1. 1L SnO/TaC (100) interface: ML-r2SCAN+rVV10 with HSE06 band edges (remark: this method failed a lab check) n-type Schottky barrier height 1.30 eV